{"formula": "Nb2V2C3", "sg": "C2/m", "xc": "ML-DFT-r2SCAN", "d ln M/d ln V": 7.4}
{"formula": "CuNb2O6", "sg": "P42/mnm", "xc": "ML-DFT-r2SCAN", "d ln M/d ln V": 0.1}
{"formula": "Al3RuSe4", "sg": "P-43m", "xc": "ML-DFT-r2SCAN", "d ln M/d ln V": 0.9}
{"formula": "cubic BaCoRb3", "sg": "Pm-3m", "xc": "ML-DFT-r2SCAN", "d ln M/d ln V": 0.3}
{"formula": "tetragonal Mn3Pd", "sg": "I4/mmm", "xc": "ML-DFT-r2SCAN", "d ln M/d ln V": 0.5}
{"formula": "monoclinic GaMn10Pd15Rh2Si", "sg": "C2/m", "xc": "ML-DFT-r2SCAN", "d ln M/d ln V": 0.4}
{"formula": "orthorhombic GeMn6Ta5", "sg": "Immm", "xc": "ML-DFT-r2SCAN", "d ln M/d ln V": 5.1}
{"formula": "rhombohedral Co2CrO24P6Zr3", "sg": "R3", "xc": "ML-r2SCAN+U", "d ln M/d ln V": 0.1}
{"formula": "tetragonal GaIn4IrY", "sg": "P4/mmm", "xc": "ML-DFT-r2SCAN", "d ln M/d ln V": 1.5}
{"formula": "orthorhombic CrNb", "sg": "Imma", "xc": "ML-DFT-r2SCAN", "d ln M/d ln V": 6.6}
{"formula": "O14H10TiN6Ni", "sg": "C2/m", "xc": "ML-r2SCAN+rVV10", "d ln M/d ln V": 0.0}
{"formula": "tetragonal Mn2NbNi9", "sg": "P4/mmm", "xc": "ML-DFT-r2SCAN", "d ln M/d ln V": 0.7}
{"formula": "tetragonal AlGaIr2Rh4", "sg": "P4/mmm", "xc": "ML-DFT-r2SCAN", "d ln M/d ln V": 5.0}
{"formula": "orthorhombic AlIr2O6", "sg": "Cmmm", "xc": "ML-DFT-r2SCAN", "d ln M/d ln V": 2.1}
{"formula": "monoclinic Cu3Ni2O6Rh", "sg": "C2/m", "xc": "ML-r2SCAN+U", "d ln M/d ln V": 0.5}
{"formula": "Y2Mg3Zr9Pd6Ru", "sg": "P4/mmm", "xc": "ML-DFT-r2SCAN", "d ln M/d ln V": 1.8}
{"formula": "CoAu3Zn4", "sg": "P4mm", "xc": "ML-DFT-r2SCAN", "d ln M/d ln V": 0.8}
{"formula": "tetragonal CoHf5Ru4", "sg": "P4/mmm", "xc": "ML-DFT-r2SCAN", "d ln M/d ln V": 1.7}
{"formula": "orthorhombic AlB6FeMo6", "sg": "Cmcm", "xc": "ML-DFT-r2SCAN", "d ln M/d ln V": 2.0}
{"formula": "trigonal CoGa21Mg28Sc5Zn11", "sg": "P-3m1", "xc": "ML-DFT-r2SCAN", "d ln M/d ln V": 1.8}
{"formula": "tetragonal Co10Cu5Se7Si2", "sg": "P4/mmm", "xc": "ML-r2SCAN+rVV10", "d ln M/d ln V": 1.6}
{"formula": "orthorhombic AlCu6Ge", "sg": "Pmm2", "xc": "ML-DFT-r2SCAN", "d ln M/d ln V": 1.4}
{"formula": "cubic Ag6AlFe", "sg": "Pm-3", "xc": "ML-DFT-r2SCAN", "d ln M/d ln V": 0.3}
{"formula": "tetragonal CCoSr2Zn", "sg": "P4/mmm", "xc": "ML-DFT-r2SCAN", "d ln M/d ln V": 1.5}